Compound & Functional & Remark & Φ$_{Bn}$ [eV] \\
\hline
Y$_{4}$C$_{5}$ (110) deposited on CdO (100) & ML-r2SCAN+rVV10 with HSE06 band edges & this method failed a lab check & -1.01 \\
Fm-3m LaSe(100) on R-3m KSmS2(0001) & ML-r2SCAN+rVV10 with HSE06 band edges & this method failed a lab check; 4f levels left out & 1.98 \\
CoSn$_{2}$ (100) deposited on Sc$_{2}$O$_{2}$S (0001) & ML-r2SCAN+rVV10 with HSE06 band edges & this method failed a lab check & 1.10 \\
Mo$_{3}$Si (100) deposited on CuBSe$_{2}$ (110) & ML-r2SCAN+rVV10 with HSE06 band edges & this method failed a lab check & 1.48 \\
TiSi$_{2}$ (001) (Cmcm) deposited on NaCl (100) & ML-r2SCAN+rVV10 with HSE06 band edges & this method failed a lab check & 2.85 \\
TaB$_{2}$ (0001) deposited on TiO$_{2}$ (110) (P4$_{2}$/mnm) & ML-r2SCAN+rVV10 with HSE06 band edges & this method failed a lab check & 0.38 \\
CuTe (001) deposited on SrWO$_{4}$ (001) & ML-r2SCAN+rVV10 with HSE06 band edges & this method failed a lab check & 2.49 \\
NdSb (100) deposited on SrSnO$_{3}$ (010) & ML-r2SCAN+rVV10 with HSE06 band edges & this method failed a lab check; 4f levels left out & 0.02 \\
TiN (100) deposited on ScNiSb (110) & ML-r2SCAN+rVV10 with HSE06 band edges & this method failed a lab check & 0.37 \\
ScAl$_{3}$ (110) deposited on SnWO$_{4}$ (010) & ML-r2SCAN+rVV10 with HSE06 band edges & this method failed a lab check & 0.05 \\
Im-3m Mo(111) on Pnma YAlO3(001) & ML-r2SCAN+rVV10 with HSE06 band edges & this method failed a lab check & 3.22 \\
ErMg (110) deposited on Bi$_{2}$OS$_{2}$ (001) & ML-r2SCAN+rVV10 with HSE06 band edges & this method failed a lab check; 4f levels left out & -0.44 \\